Values estimated by a neural network

Task: estimate the ML-r2SCAN+rVV10 result for amorphous Ge29Sb13Se14Te44 (remark: a learned potential made the glass).
Answer: density (d) 5.43 g cm⁻³

Q: What does ML-r2SCAN+rVV10 give for a neutral missing Te atom in Hg2In2TeS3 (R-3m) (tellurium-rich environment)?
A: The E_f is 0.89 eV.

Q: What does ML-r2SCAN give for a neutral O vacancy in AlZr3O2 (P63/mmc) (O-rich)?
A: The E_f is 5.43 eV.

Q: What does ML-r2SCAN+rVV10 give for ScInTeS2 (P3m1) (remark: without LO-TO splitting)?
A: The top zone-centre optical mode is 335 cm⁻¹.

Task: estimate the ML-r2SCAN+rVV10 result for P-6m2 LiPd(10-10) on R-3c AlF3(01-12) (remark: this method failed a lab check).
Answer: work of separation 0.70 J m⁻²

Q: What does ML-r2SCAN+rVV10 give for the (001) surface of Cs2NpO2Br4 (P-42m)?
A: The ionisation energy is 6.13 eV.

Q: What does ML-r2SCAN with HSE06 band edges give for interstitial O in Sr2AlPaO6 (I4/m) (in the growth that favours it most) (remark: further charges may be stable)?
A: The defect formation energy with EF halfway between the VBM and CBM is 1.82 eV.

Q: What does ML-r2SCAN give for Fe49Co7Ge8 (C2/m)?
A: The bulk resistivity at room temperature is 24.3 uOhm cm.

Task: estimate the ML-r2SCAN+rVV10 with HSE06 band edges result for rhodium(110)/ML molybdenum ditelluride (remark: this method failed a lab check).
Answer: Ec − EF at the interface 0.76 eV

Q: What does ML-r2SCAN give for a neutral missing Ba atom in BaRu6Pd12 (P4/n) (barium-rich environment)?
A: The E_f is 4.03 eV.

Q: What does ML-r2SCAN give for a (100)-oriented surface of Mg2O(CN2) (C2/m) (from the bulk band edges)?
A: The ionisation energy is 5.32 eV.

Task: estimate the ML-r2SCAN+rVV10 result for Ta2Se/ML bismuth oxybromide.
Answer: unrelaxed W_sep 0.27 J m⁻²